Learned estimates of DFT results for materials that may not exist:

When a (010)-oriented surface of scandium oxide fluoride (ScOF) (Cmcm, no. 63) is calculated with ML-r²SCAN, the IP is 7.92 eV. We ran ML-HSE on Sr3AlHO4 (P-1) and found that its predicted E_gap is 5.56 eV. We ran ML-r2SCAN+rVV10 on BaSrHfS4 (I4mm) and found that its hole effective mass mh* is 1.04 m_e. We ran ML-r2SCAN+U on NiPdNaO6(010) surface (Cmmm, no. 65) and found that its IP is 6.42 eV. We ran ML-r2SCAN+U on SrLaMo2O8 (I-4, no. 82) (absolute temperature 300 K) and found that its lattice thermal conductivity without isotope scattering is 3.09 W/(m K). When a vacant Ge site (Va_Ge) in GePSe (Pnna, no. 52) (at the chemical potential limit most favorable to the defect) is calculated with ML-r2SCAN+rVV10 with HSE06 band edges (remark: further charges may be stable), the formation energy (EF = Eg/2) is 2.04 eV. We ran an ML model of the study of a defect (r2SCAN, against HSE06's band edges) on a P-on-As substitution (P_As) in silicon monoarsenide (SiAs) (P-3m1, no. 164) (remark: further charges may be stable) and found that its ΔEf of the defect at midgap under optimal growth conditions for its formation is 0.05 eV. We ran ML-HSE on CsEuCdTe3 (Cmcm) and found that its predicted E_gap is 0.07 eV.